- Cu4MnO5 (P42/m): ML-r2SCAN, quasi-harmonic to first order average linear CTE at 300 K (r2SCAN) 6 ×10⁻⁶ K⁻¹
- BiScO3 (Pna2_1): ML-r2SCAN direction-averaged coefficient of linear thermal expansion (CLTE) at 300 K 8 ×10⁻⁶ K⁻¹
- Ca10As2S7 (C2/c): ML-r2SCAN, quasi-harmonic to first order average linear CTE at 300 K (r2SCAN) 14 ×10⁻⁶ K⁻¹
- MgCu3 (Pm-3m): ML-r2SCAN, quasi-harmonic to first order average linear CTE at 300 K (r2SCAN) 18 ×10⁻⁶ K⁻¹
- LuTi3Ni8B8C4 (P-3): ML-r2SCAN, quasi-harmonic to first order average linear CTE at 300 K (r2SCAN) 8 ×10⁻⁶ K⁻¹
- TaN (P-6m2): ML-r2SCAN direction-averaged coefficient of linear thermal expansion (CLTE) at 300 K 4 ×10⁻⁶ K⁻¹
- Mg3Nb6O11 (P-3m1): ML-r2SCAN direction-averaged coefficient of linear thermal expansion (CLTE) at 300 K 5 ×10⁻⁶ K⁻¹
- Ge(SO4)2 (C2/m): ML-r2SCAN, quasi-harmonic to first order average linear CTE at 300 K (r2SCAN) 23 ×10⁻⁶ K⁻¹
- Ti4Hg4Zn3 (I4/mmm): ML-r2SCAN, quasi-harmonic to first order average linear CTE at 300 K (r2SCAN) 16 ×10⁻⁶ K⁻¹
- Nb2N (P-3m1): ML-r2SCAN, quasi-harmonic to first order average linear CTE at 300 K (r2SCAN) 5 ×10⁻⁶ K⁻¹
- Li8Mg8In6Pd (Cmcm): ML-r2SCAN, quasi-harmonic to first order average linear CTE at 300 K (r2SCAN) 24 ×10⁻⁶ K⁻¹
- FrV(SO4)2 (P-1): ML-r2SCAN direction-averaged coefficient of linear thermal expansion (CLTE) at 300 K 17 ×10⁻⁶ K⁻¹
- LaYMgGe2 (Pmmm): ML-r2SCAN, quasi-harmonic to first order average linear CTE at 300 K (r2SCAN) 12 ×10⁻⁶ K⁻¹
- Mn3Rh9O (P6_3/mmc): ML-r2SCAN direction-averaged coefficient of linear thermal expansion (CLTE) at 300 K 10 ×10⁻⁶ K⁻¹
- Ru7Ga3 (P6_3mc): ML-r2SCAN, quasi-harmonic to first order average linear CTE at 300 K (r2SCAN) 9 ×10⁻⁶ K⁻¹
- YAu2Zn2 (I4/mmm): ML-r2SCAN direction-averaged coefficient of linear thermal expansion (CLTE) at 300 K 16 ×10⁻⁶ K⁻¹
- Na2AlCuH12Ru2 (P-1): ML-r2SCAN direction-averaged coefficient of linear thermal expansion (CLTE) at 300 K 25 ×10⁻⁶ K⁻¹
- MgZn3TiB3P3O18 (P-6c2): ML-r2SCAN, quasi-harmonic to first order average linear CTE at 300 K (r2SCAN) 3 ×10⁻⁶ K⁻¹
- Ba2CaBiO6 (R-3): ML-r2SCAN, quasi-harmonic to first order average linear CTE at 300 K (r2SCAN) 13 ×10⁻⁶ K⁻¹
- ZnY2S4 thiospinel: ML-r2SCAN, quasi-harmonic to first order average linear CTE at 300 K (r2SCAN) 9 ×10⁻⁶ K⁻¹
- CaTb4Mn12Ge2Pt3 (Im-3m): ML-r2SCAN, quasi-harmonic to first order average linear CTE at 300 K (r2SCAN) 14 ×10⁻⁶ K⁻¹
- BaMg2 (Fd-3m): ML-r2SCAN, quasi-harmonic to first order average linear CTE at 300 K (r2SCAN) 21 ×10⁻⁶ K⁻¹
- As4Pt (Pnma): ML-r2SCAN, quasi-harmonic to first order average linear CTE at 300 K (r2SCAN) 8 ×10⁻⁶ K⁻¹
- Ag2Sc3AsSe4 (P4/m): ML-r2SCAN+rVV10, quasi-harmonic to first order average linear CTE at 300 K (r2SCAN) 15 ×10⁻⁶ K⁻¹
- PbMg15O16 (Cmmm): ML-r2SCAN, quasi-harmonic to first order average linear CTE at 300 K (r2SCAN) 12 ×10⁻⁶ K⁻¹
- Tl3Si40W7 (P6_422): ML-r2SCAN direction-averaged coefficient of linear thermal expansion (CLTE) at 300 K 7 ×10⁻⁶ K⁻¹
- Zr2Ta6O19 (P6_3/mcm): ML-r2SCAN direction-averaged coefficient of linear thermal expansion (CLTE) at 300 K 2 ×10⁻⁶ K⁻¹
- K2Te3O7 (P-1): ML-r2SCAN+U direction-averaged coefficient of linear thermal expansion (CLTE) at 300 K 22 ×10⁻⁶ K⁻¹
- RaTi2O5 (C2): ML-r2SCAN direction-averaged coefficient of linear thermal expansion (CLTE) at 300 K 10 ×10⁻⁶ K⁻¹
- AgBi2Se3F (P2_1/m): ML-r2SCAN, quasi-harmonic to first order average linear CTE at 300 K (r2SCAN) 20 ×10⁻⁶ K⁻¹
- SrCaFe2O5 (Pna2_1): ML-r2SCAN direction-averaged coefficient of linear thermal expansion (CLTE) at 300 K 11 ×10⁻⁶ K⁻¹
- Mn2Al2WN4 (P4/mmm): ML-r2SCAN, quasi-harmonic to first order average linear CTE at 300 K (r2SCAN) 7 ×10⁻⁶ K⁻¹